Estimates, from a fitted model

For each compound: ML-estimated energy gap [eV]; ML-estimated enthalpy of formation [eV/atom]; ML-estimated coefficient of thermal expansion [10⁻⁶/K]; ML-estimated compression modulus [GPa]
TlBi₂Se₄Cl = 0.88 -0.44 17.9 34.3
orthorhombic PrPbBrO₂ [Cmcm] = 3.31 -2.4 14.5 56
hexagonal CdS₀.₃₇Se₀.₆₃ [P6₃mc] = 1.90 -0.75 4.1 56
Na₂Zn(SiS₃)₂ = 3.72 -1.1 16.0 28.5
CdSe₀.₃Te₀.₇ = 1.40 -0.57 4.8 45.2
AsTeCl9 = 2.63 -0.63 30.5 10.0
GaV₃.₉Nb₀.₁S₈ = 0.27 -1.1 11.9 109
Zr0.94Tm0.06O1.91 [Fm-3m] = 5.28 -3.8 8.9 198
GdBiTe₃ = 0.27 -0.9 13.9 36.9
CdN₄Si₂H₂ = 3.87 -0.69 7.4 87
Cr1.9Ga0.1O3 = 3.24 -2.3 7.2 230
Mo₀.₇₅V₀.₂₅Se₂ = 0.89 -0.75 10.3 52
TlIn₃Se₄S = 1.86 -0.63 11.7 27.5
Cs₂Ba₃P₃.₉₇Sb₀.₀₃O₁₄ = 6.05 -2.9 19.4 37.6
Ba0.1Fe1.9S3 = 0.70 -0.62 14.5 61
Bi₀.₉₅In₀.₀₅I = 0.52 -0.34 27.0 17.9
Zn₂GeS₄ = 3.12 -0.79 8.4 53
hexagonal CaCoOS₀.₉₅Cr₀.₀₅ [P6₃mc] = 1.61 -1.9 11.2 73
orthorhombic CsGd₂Ag₂.₉₄Cu₀.₀₆Se₅ [Cmcm] = 1.75 -1.3 16.5 42.3
BBaF₂FeO₃ = 2.69 -2.9 11.8 78
GdSbPt [F-43m] = 0.18 -1.3 9.9 116
CaZrO₀.₀₅S₂.₉₅ = 2.12 -2.1 12.9 75
SrCu2Te4Sn = 0.79 -0.60 14.2 34.4
Ba₂InB₀.₉₈Al₀.₀₂Se₅ = 2.30 -1.3 14.0 32.1
In0.8Sc0.2N = 1.75 -0.47 5.3 136
Tl₀.₈Al₀.₉Sn₀.₁Te₂ = 1.17 -0.51 15.7 21.1
CeWCl0.92Br0.08O4 = 2.97 -2.9 11.1 73
Ge₀.₅TePb₀.₅ = 0.49 -0.28 15.1 31.2
CsCd₂Br₃ = 3.21 -1.2 31.9 15.3
Cs₅Ge₀.₀₈Si₀.₉₂P₃ = 1.43 -0.56 29.5 16.7
KIn₀.₃Ga₀.₇Sn₂S₆ = 2.61 -0.8 14.6 24.2
CsEr₅Cd₄Te₁₂ = 1.35 -1.2 13.7 27.7